Machine-learning estimates, not calculations

Calculations on fluorine on the oxygen site adjacent to interstitial manganese (F(O)–Mn(i)) in monoclinic hafnia (space group P21/c) with ML-HSE06 (remark: shallow levels aren't counted) yield a (+/2+) charge transition level above the VBM of 3.13 eV.